# Estimates from a network trained on simulations for real and hypothetical materials

Compound & Space group & Theory & Result \\
\hline
orthorhombic Al$_6$O$_{13}$ & Imm2, #44 & ML-DFT (r2SCAN) & mass density 3.07 g cm⁻³ \\
Ba3Y2O6 & Cmcm & ML-hybrid DFT (HSE06) & mean atomic volume 18.5 Å3/atom \\
CaSnCl6 & C2/m & ML-r2SCAN+U+rVV10 & mean atomic volume 28.1 Å3/atom \\
monoclinic BaHgS$_2$ & C2/m, #12 & ML-DFT (r2SCAN) & predicted SOC-corrected minimum direct gap 2.35 eV \\